Calculated results with some random noise added

crystal & space group & system & method & remark & result \\
\hline
monoclinic HfO2 & P21/c & vacancy of Hf next to interstitial Li & approximate DFT-HSE06 & the host may rearrange around v_Hf–Li_i(+2); a lower state of v_Hf–Li_i(+2) may be missing; v_Hf(+1) can rearrange into a lower defect; the host may rearrange around v_Hf(+1); a lower state of v_Hf(+1) may be missing & binding energy Eb for V_Hf (q = +1) + Li_i (q = +1) → (V_Hf–Li_i) (q = +2) (positive means attraction) 1.39 eV \\
wurtzite GaN & P63mc & Cd on Ga's site next to interstitial Li & approximate DFT-HSE06 & - & binding energy Eb for Cd_Ga (q = 0) + Li_i (q = +1) → (Cd_Ga–Li_i) (q = +1) (positive means attraction) -0.08 eV \\
wurtzite aluminium nitride & P63mc & lithium–scandium defect pair (Li_Al–Sc_Al) & approximate DFT-HSE06 & - & binding energy Eb for neutral defects (positive means attraction) -0.39 eV \\
C (carbon) & Fd-3m & germanium–carbon defect pair (Ge_C–C_i) & approximate DFT-HSE06 & - & binding energy Eb for neutral defects (positive means attraction) 1.78 eV \\
HfSiO4 & I41/amd & N on O's site next to Ti on Hf's site & approximate DFT-HSE06 & - & binding energy Eb for N_O (q = +2) + Ti_Hf (q = 0) → (N_O–Ti_Hf) (q = +2) (positive means attraction) 0.88 eV \\
theta-aluminium oxide & - & hafnium–vacancy defect pair (Hf_Al–V_Al) & approximate DFT-HSE06 & - & binding energy Eb for Hf_Al (q = +1) + V_Al (q = 0) → (Hf_Al–V_Al) (q = +1) (positive means attraction) 1 eV \\
CuAu-type InGaAs2 & - & beryllium–vacancy defect pair (Be_Ga–V_Ga), alloy in an ordered configuration & approximate DFT-HSE06 & Be_Ga–v_Ga(0) can rearrange into a lower defect; the host may rearrange around Be_Ga–v_Ga(0); Be_Ga–v_Ga can rearrange into a lower defect; v_Ga can rearrange into a lower defect & binding energy Eb for Fermi level at the valence band maximum (positive means attraction) 0.45 eV \\
ZB gallium monoarsenide & - & gallium–zinc defect pair (Ga_As–Zn_Ga) & approximate DFT-HSE06 & - & binding energy Eb for Ga_As (q = +1) + Zn_Ga (q = -1) → (Ga_As–Zn_Ga) (q = 0) (positive means attraction) 0.31 eV \\